Surrogate-model predictions

{"compound": "GaP", "space_group": "#216", "system": "interstitial Co (Coᵢ) diffusion, zinc-blende, doubly positive", "method": "ML-hybrid DFT (HSE06)", "migration barrier [eV]": 0.73}
{"compound": "theta-Al₂O₃", "system": "V_Al-Kᵢ complex", "method": "ML-hybrid DFT (HSE06)", "remark": "shallow levels aren't counted", "transition level above valence band (+1/0) [eV]": 0.45}
{"compound": "HfO₂", "space_group": "#29", "system": "N_O-Sc_Hf complex", "method": "ML-hybrid DFT (HSE06)", "remark": "shallow levels aren't counted", "transition level above valence band (-1/-2) [eV]": 2.24}
{"compound": "wurtzite AlN", "system": "Be_Al-Fe_Al complex", "method": "ML-predicted hybrid DFT (HSE06)", "binding energy (positive if they attract) (Fermi level at mid-gap) [eV]": 0.11}
{"compound": "ZnO", "space_group": "#186", "system": "interstitial Ni (Niᵢ) diffusion, wurtzite, net charge 0", "method": "ML-DFT (r2SCAN)", "migration barrier [eV]": 0.75}
{"compound": "hexagonal GaN", "system": "As_N-Clᵢ complex", "method": "ML-hybrid DFT (HSE06)", "remark": "shallow levels aren't counted", "transition level above valence band (+2/+1) [eV]": 0.19}
{"compound": "3C-SiC", "space_group": "F-43m", "system": "Cl on C's site next to interstitial F", "method": "ML-predicted hybrid DFT (HSE06)", "remark": "shallow levels aren't counted", "transition level above valence band (+1/0) [eV]": 2.08}
{"compound": "A-type La₂O₃", "system": "Crᵢ-Oᵢ complex", "method": "surrogate hybrid DFT (HSE06)", "remark": "shallow levels aren't counted", "transition level below conduction band (-1/-2) [eV]": 1.31}
{"compound": "beta-Ga₂O₃", "space_group": "#12", "system": "Be_Ga-Ta_Ga complex", "method": "estimated hybrid DFT (HSE06)", "remark": "shallow levels aren't counted", "transition level below conduction band (+2/+1) [eV]": 3.83}
{"compound": "Cu₂O", "space_group": "#224", "system": "interstitial Fe (Feᵢ) diffusion, cuprite, doubly positive", "method": "ML-estimated DFT (r2SCAN)", "migration barrier [eV]": 0.65}
{"compound": "rutile TiO2", "space_group": "P42/mnm", "system": "Li on Ti's site next to W on Ti's site", "method": "ML-estimated hybrid DFT (HSE06)", "binding energy (positive if they attract) (Li_Ti(-3) + W_Ti(+2) → Li_Ti–W_Ti(-1)) [eV]": 0.53}
{"compound": "ZrO₂", "space_group": "#14", "system": "interstitial I (Iᵢ) diffusion, monoclinic, singly positive", "method": "estimated hybrid DFT (HSE06)", "migration barrier [eV]": 1.85}
{"compound": "diamond cubic Si", "system": "Sn_Si-Mnᵢ complex", "method": "ML-predicted hybrid DFT (HSE06)", "binding energy (positive if they attract) (Sn_Si(0) + Mn_i(0) → Sn_Si–Mn_i(0)) [eV]": 0.1}
{"compound": "BeO", "space_group": "#186", "system": "interstitial Fe (Feᵢ) diffusion, wurtzite, triply positive", "method": "surrogate hybrid DFT (HSE06)", "migration barrier [eV]": 1.65}
{"compound": "InGaZnO₄", "space_group": "#10", "system": "Li_Ga-W_Zn complex, long-range-ordered alloy", "method": "surrogate hybrid DFT (HSE06)", "binding energy (positive if they attract) (Li_Ga(-2) + W_Zn(+2) → Li_Ga–W_Zn(0)) [eV]": 1.59}
{"compound": "zinc-blende GaAs", "space_group": "F-43m", "system": "P on As's site next to a vacancy of Ga", "method": "ML-predicted hybrid DFT (HSE06)", "remark": "shallow levels aren't counted", "transition level above valence band (-2/-3) [eV]": 0.86}
{"compound": "alpha-quartz SiO₂", "space_group": "#154", "system": "V_Si-Hᵢ complex", "method": "ML-predicted hybrid DFT (HSE06)", "binding energy (positive if they attract) (v_Si(-2) + H_i(-1) → v_Si–H_i(-3)) [eV]": 4.68}
{"compound": "zinc-blende SiGe", "space_group": "F-43m", "system": "Pt on Si's site next to Zn on Si's site, an ordered alloy", "method": "ML-hybrid DFT (HSE06)", "remark": "shallow levels aren't counted", "transition level above valence band (-1/-2) [eV]": 0.66}
{"compound": "In₂O₃", "space_group": "#206", "system": "In-vacancy-assisted migration of In-site Ni, bixbyite, net charge -4", "method": "ML-predicted DFT (r2SCAN)", "migration barrier [eV]": 1.9}
{"compound": "zinc-blende InP", "space_group": "#216", "system": "Clᵢ-Niᵢ complex", "method": "ML-hybrid DFT (HSE06)", "binding energy (positive if they attract) (between neutral defects) [eV]": 0.44}
{"compound": "HfSiO4", "space_group": "I41/amd", "system": "La on Hf's site next to Mg on Si's site", "method": "ML-estimated hybrid DFT (HSE06)", "binding energy (positive if they attract) (La_Hf(-1) + Mg_Si(-1) → La_Hf–Mg_Si(-2)) [eV]": -0.12}
{"compound": "ZnTe", "space_group": "#216", "system": "Te-vacancy-assisted migration of Te-site As, zinc-blende, singly negative", "method": "ML-predicted DFT (r2SCAN)", "migration barrier [eV]": 2.05}
{"compound": "CaF₂", "space_group": "#225", "system": "N_F-V_Ca complex", "method": "surrogate hybrid DFT (HSE06)", "remark": "shallow levels aren't counted", "transition level below conduction band (+3/+2) [eV]": 8.16}
{"compound": "bixbyite Y₂O₃", "system": "Ca_Y-Nb_Y complex", "method": "ML-estimated hybrid DFT (HSE06)", "remark": "shallow levels aren't counted", "transition level above valence band (0/-1) [eV]": 4.43}
{"compound": "alpha-quartz GeO₂", "space_group": "#152", "system": "Zr_Ge-Niᵢ complex", "method": "estimated hybrid DFT (HSE06)", "remark": "shallow levels aren't counted", "transition level above valence band (+2/+1) [eV]": 2.25}
{"compound": "zinc-blende GaSb", "space_group": "F-43m", "system": "Ga on Sb's site next to Mg on Ga's site", "method": "estimated hybrid DFT (HSE06)", "remark": "shallow levels aren't counted", "transition level above valence band (-1/-2) [eV]": 0.56}
{"compound": "C", "space_group": "#227", "system": "Si_C-Cᵢ complex", "method": "ML-estimated hybrid DFT (HSE06)", "binding energy (positive if they attract) (between neutral defects) [eV]": 1.21}
{"compound": "cubic Sc2O3", "space_group": "Ia-3", "system": "Ga on O's site next to I on O's site", "method": "estimated hybrid DFT (HSE06)", "remark": "shallow levels aren't counted", "transition level above valence band (+6/+4) [eV]": 1.66}
{"compound": "MgO", "space_group": "Fm-3m", "system": "F on O's site next to Sn on Mg's site", "method": "ML-predicted hybrid DFT (HSE06)", "remark": "shallow levels aren't counted", "transition level above valence band (+1/0) [eV]": 5.88}
{"compound": "HfZrO4", "space_group": "Pc", "system": "Cr migration by the interstitial mechanism, ordered ferroelectric, charge +4", "method": "estimated DFT (r2SCAN)", "migration barrier [eV]": 2.32}
{"compound": "rutile SnO2", "space_group": "P42/mnm", "system": "vacancy of Sn next to interstitial Li", "method": "ML-hybrid DFT (HSE06)", "remark": "shallow levels aren't counted", "transition level above valence band (+1/0) [eV]": 1.31}
{"compound": "SrTiO₃", "space_group": "#140", "system": "interstitial N (Nᵢ) diffusion, tetragonal, singly positive", "method": "ML-predicted hybrid DFT (HSE06)", "migration barrier [eV]": 1.42}